Rough figures, taken from calculations and perturbed at random

* zinc-blende ZnS, interstitial arsenic diffusion, singly negative: approximate r2SCAN migration barrier (in all three dimensions) 0.12 eV